According to ML-r2SCAN+rVV10 with HSE06 band edges, Ti2CCl2/tin disulfide monolayer (remark: this method failed a lab check) has a φBn of 0.25 eV.
According to ML-r2SCAN+rVV10 with HSE06 band edges, hafnium ditelluride/platinum disulfide monolayer (remark: this method failed a lab check) has a φBn of 0.68 eV.
According to ML-r2SCAN+rVV10 with HSE06 band edges, ruthenium(11-20)/MoSSe monolayer (S side down) (remark: this method failed a lab check) has a φBn of 0.85 eV.
According to ML-r2SCAN+rVV10 with HSE06 band edges, nickel(100)/α-In2Se3 monolayer (tetrahedral indium down) (remark: this method failed a lab check) has a φBn of 0.23 eV.
At the ML-r2SCAN+rVV10 with HSE06 band edges level, monolayer PtS2 on NbS2 (remark: this method failed a lab check) shows a φBn of 1.78 eV.
According to ML-r2SCAN+rVV10 with HSE06 band edges, ruthenium(11-20)/germanium monosulfide monolayer (remark: this method failed a lab check) has a φBn of 0.91 eV.
At the ML-r2SCAN+rVV10 with HSE06 band edges level, monolayer ZrSe3 on Cd(10-10) (remark: this method failed a lab check) shows a φBn of 0.36 eV.
According to ML-r2SCAN+rVV10 with HSE06 band edges, zirconium silicon telluride/gallium(II) sulfide monolayer (remark: this method failed a lab check) has a φBn of 1.33 eV.
According to ML-r2SCAN+rVV10 with HSE06 band edges, yttrium(0001)/platinum disulfide monolayer (remark: this method failed a lab check) has a φBn of 1.57 eV.
According to ML-r2SCAN+rVV10 with HSE06 band edges, copper(110)/arsenene monolayer (remark: this method failed a lab check) has a φBn of 0.64 eV.
According to ML-r2SCAN+rVV10 with HSE06 band edges, zirconium silicon sulfide/molybdenum diselenide monolayer (remark: this method failed a lab check) has a φBn of 1.06 eV.
At the ML-r2SCAN+rVV10 with HSE06 band edges level, niobium disulfide/α-In2Se3 monolayer (octahedral indium down) (remark: this method failed a lab check) shows a φBn of 0.71 eV.